A fitted model's guesses for real and hypothetical materials (not first-principles results).

Q: What does ML-r2SCAN+rVV10 give for Fm-3m Pt(110) on Pna21 BeSiN2(010) (remark: this method failed a lab check)?
A: The work of separation is 2.53 J/m².

Task: estimate the ML-r²SCAN result for the (013) surface of Pd5Bi6 [Immm].
Answer: work function 4.16 eV

Task: estimate the ML model of the study of adsorption in HSE06+D4 (starting from r2SCAN's structures) result for a (0 2 1)-oriented surface of Hf2Co3Zn2 [C2/m].
Answer: adsorption energy of H by HSE06+D4 -1.00 eV

Q: What does ML-r2SCAN with HSE06's shift give for amorphous Zr79Cu21 oxide (remark: a learned potential made the glass; this method failed a lab check)?
A: The predicted Tauc gap is 4.36 eV.

Q: What does ML-HSE06 on a learned potential's paths give for arsenic hopping between interstitial positions in Cd2As2Te [P222_1] (path: the easiest)?
A: The migration barrier is 0.49 eV.

Q: What does ML-r²SCAN give for YSc2RhPd2Sn3 [Amm2]?
A: The plasma frequency is 3.15 eV.

Q: What does ML-r2SCAN+rVV10 give for tetragonal LaCuOSe(102) deposited on tetragonal CuGaSe2(110) (remark: this method failed a lab check)?
A: The work of separation is 0.73 J/m².

Task: estimate the ML-r2SCAN+rVV10 with HSE06 band edges result for the cubic YN(100)/rhombohedral MgCO3(10-14) interface.
Answer: valence offset (film less substrate) 4.56 eV

Q: What does ML-r²SCAN give for MgCaAl2O4F2 [Pnma]?
A: The predicted band gap is 6.17 eV.

Task: estimate the ML-r2SCAN+rVV10 result for B19H17Cl2PPd [P4mm].
Answer: energy of formation -0.16 eV/atom

Q: What does ML-RPBE give for the (001) surface of TaNi2Te2 [Pnma]?
A: The adsorption energy of H by RPBE is 0.35 eV.

Q: What does ML-r²SCAN give for CuAl5S8 [P-42m]?
A: The mean lattice thermal conductivity with one isotope of each element at 300 K by the Boltzmann equation in r2SCAN is 8.7 W/(m K).

Task: estimate the ML model of a dielectric-dependent hybrid + spin-orbit coupling result for β-Al1.5Ga0.5O3/β-Al0.75In0.25GaO3 on β-Ga2O3(001) (remark: this method failed a lab check).
Answer: electron barrier from the first layer into the second -0.83 eV

Task: estimate the ML-r2SCAN+rVV10 result for Pr5Mg2Sc5Sb12 [P4mm] (remark: 4f levels left out).
Answer: predicted band gap 0.00 eV

Q: What does ML-r²SCAN give for an amorphous SiO2/HfO2 stack with an oxide layer whose cations are 75% strontium and 25% samarium (remark: a learned potential made the glass; this method failed a lab check; the HfO2 is largely crystalline)?
A: The threshold shift is -1.026 V.

Q: What does ML-r2SCAN+U give for MgMnO3 [P-1] (remark: without LO-TO splitting)?
A: The top optical phonon is 707 cm-1.

Task: estimate the ML-r2SCAN with HSE06's shift result for amorphous (Nb2O5)0.48(Lu2O3)0.36(La2O3)0.16 (remark: a learned potential made the glass; this method failed a lab check).
Answer: predicted Tauc gap 4.47 eV

Task: estimate the ML-r²SCAN result for Ge and Re on each other's sites in ReMnGe2 [Pmc21] (charge: 0).
Answer: energy to exchange two nearby atoms 2.24 eV

Q: What does ML-r²SCAN give for a (0 1 0)-oriented surface of Mo3CSb [Cmcm]?
A: The work function is 4.44 eV.

Task: estimate the ML-r²SCAN result for Sr16Hf12IrRh3 [I4/mmm].
Answer: shear modulus 15.4 GPa

Q: What does ML-r²SCAN give for Nb5ZnIn5Sn4 [P6_3/mcm]?
A: The phonon-limited resistivity at 300 K is 73 μΩ cm.

Task: estimate the ML-r2SCAN+rVV10 result for a Co(0001) coating on Zr-terminated Zr2SnC(0001) (211 MAX structure) (remark: this method failed a lab check).
Answer: work of separation 4.47 J/m²

Q: What does ML-r2SCAN+rVV10 give for hexagonal GaN(11-20) deposited on tetragonal BiOBr(001) (remark: this method failed a lab check)?
A: The work of separation is 0.37 J/m².

Task: estimate the ML-r²SCAN result for Be4Sn5As4 [F-43m] (at 300 kelvin).
Answer: isotopically pure lattice thermal conductivity 19.9 W/(m K)